A fitted model's guesses.

monoclinic Ba$_{4}$AlZn$_{2}$Ga$_{2}$Cu$_{3}$ [Pc] was studied in ML-r2SCAN+rVV10 (remark: probably metallic, and in good metals electrons carry most of the heat), where its glass limit of κ$_{lat}$ equals 0.394 W/(m K).

Within ML-r2SCAN with HSE06 band edges, Ti5Sn3 on GaN(000-1) (remark: this method failed a lab check) is found to have a p-type Schottky barrier height of 2.47 eV.